V3Si on β-Ga2O3(001) by ML-r2SCAN with HSE06 band edges (remark: this method failed a lab check) -> electron barrier 0.1 eV